Estimates, from a fitted model

# ML-estimated stiffness coefficient C44 [GPa]; ML-estimated shear modulus [GPa]; ML-estimated highest optical phonon frequency [cm-1]
HfB1.67N0.3 is 192, 200, 943
CaIF (space group No. 129) is 13.2, 15.1, 345
PO4 is 6.9, 9.4, 1475
InGa5Sb3As3 is 39.4, 35.0, 255
Ta1.97Nb0.03Te0.86 (space group P-31m) is 21.5, 35.3, 216
LaPt1.02Ge2.98 is 47.3, 47.2, 245
InPCl6 is 5.8, 5.5, 485
YS2 (yttrium disulfide) (space group No. 191) is 42.2, 41.3, 416
BaMn2(AsO4)2 is 37.9, 36.9, 909
Fe0.55Ni0.45 is 107, 64, 287
Ti(WO4)2 is 28.7, 33.2, 1040
KNaEu3I2Cl6 is 10.9, 11.8, 229
Sn0.1Zr0.9O2 (space group No. 225) is 68, 86, 750
Ru0.8Pt0.2 is 160, 162, 241
NbCrV is 51, 60, 358
Nb0.61Cr2.39 (space group No. 227) is 93, 87, 388
Cs0.04Li0.96YF4 is 38.7, 33.9, 464
Mg3Ga2Ge3O12 is 76, 77, 869
NdIr is 35.6, 29.0, 159
Cd0.05Ca0.95F2 is 33.2, 41.9, 361
Fe0.64Ni0.36 is 99, 54, 291
PrTlS1.6O0.4 is 21.4, 23.0, 382
Mo3Sb3.5Te3.5 is 65, 57, 275
GdZn9As7 is 31.5, 35.3, 241
InAsSe4 is 18.6, 11.3, 292
Yb0.99Pr0.01Al3 is 81, 60, 294
Ta0.06Hf0.94C0.87 is 180, 187, 576
AlGa is 26.8, 29.2, 296
FeAl2Te4 is 22.2, 17.6, 351
CsGa(MoO4)2 is 14.7, 17.0, 984
SmTi0.97Ta0.03O3 is 74, 69, 647
PdSF6 is 9.2, 7.5, 774